Machine-learning estimates, not calculations

cubic ScS (100)/cubic PbTe (100) interface by ML-estimated r²SCAN+rVV10 (remark: this method failed a lab check: work of separation) -> separation work 0.5 J m⁻²
Fd-3m LaNi2(110) on P4/mmm TiAlN2(001) [rock salt (100)] by ML-estimated r²SCAN+rVV10 -> separation work 2.37 J m⁻²
rhombohedral LaCuO2 (01-12)/tetragonal MgGeAs2 (100) interface by ML-estimated r²SCAN+rVV10 -> separation work 1.06 J m⁻²
cubic NaCl (110)/rhombohedral InF3 (01-12) interface by ML-estimated r²SCAN+rVV10 -> separation work 0.97 J m⁻²
hexagonal TaGe2 (10-10)/cubic YSe (100) interface by ML-estimated r²SCAN+rVV10 -> separation work 1.83 J m⁻²
Cmcm ScGe(111) on Im-3m Mo(100) by ML-estimated r²SCAN+rVV10 -> separation work 3.5 J m⁻²
Fm-3m Ir(110) on Fd-3m YPt2(110) by ML-estimated r²SCAN+rVV10 -> separation work 5.02 J m⁻²
monoclinic HfO2 (10-1)/monoclinic MgV2O6 (001) interface by ML-estimated r²SCAN+rVV10 -> separation work 1.59 J m⁻²
Fm-3m TbAs(100) on Pm-3n Nb3Te(100) by ML-estimated r²SCAN+rVV10 -> separation work 2.11 J m⁻²
rhombohedral B13C2 (01-15)/cubic Au (100) interface by ML-estimated r²SCAN+rVV10 -> separation work 2.59 J m⁻²
tetragonal NbTe4 (110)/cubic Al (100) interface by ML-estimated r²SCAN+rVV10 -> separation work 0.73 J m⁻²
Im-3m Cs(110) on I41md TaAs(103) by ML-estimated r²SCAN+rVV10 -> separation work 0.91 J m⁻²
orthorhombic PtSi (100)/cubic Si (110) interface by ML-estimated r²SCAN+rVV10 (remark: this method failed a lab check: work of separation) -> separation work 2.71 J m⁻²
orthorhombic SrSn (010)/cubic Pd3Sn (111) interface by ML-estimated r²SCAN+rVV10 -> separation work 1.57 J m⁻²
I4/mmm ZrH2(101) on P6/mmm LaGa2(0001) by ML-estimated r²SCAN+rVV10 -> separation work 2.12 J m⁻²
trigonal Ni2In3 (10-10)/hexagonal PdTe (10-10) interface by ML-estimated r²SCAN+rVV10 -> separation work 1.69 J m⁻²
P-6m2 TaN(10-10) on Cmcm HfGe2(021) by ML-estimated r²SCAN+rVV10 -> separation work 1.01 J m⁻²
tetragonal CoPt (100)/rhombohedral Ge4As2Te7 (0001) interface by ML-estimated r²SCAN+rVV10 (remark: this method failed a lab check: work of separation) -> separation work 1.81 J m⁻²
tetragonal TaMoN (001)/cubic ZrRh3 (100) interface by ML-estimated r²SCAN+rVV10 -> separation work 2.97 J m⁻²
cubic LaRh2 (111)/cubic NaF (100) interface by ML-estimated r²SCAN+rVV10 (remark: this method failed a lab check: work of separation) -> separation work 0.48 J m⁻²
hexagonal Y5Ge3 (10-10)/cubic LiTl (100) interface by ML-estimated r²SCAN+rVV10 -> separation work 1.89 J m⁻²
P-62m Pd2Si(10-10) on P21/m Ta2Se3(10-1) by ML-estimated r²SCAN+rVV10 -> separation work 1.05 J m⁻²
P63/mmc MnSb(10-10) on P6222 NbGe2(10-10) by ML-estimated r²SCAN+rVV10 -> separation work 1.95 J m⁻²
Pmmn Ag3Sn(001) on Cmcm TaB(010) by ML-estimated r²SCAN+rVV10 -> separation work 3.35 J m⁻²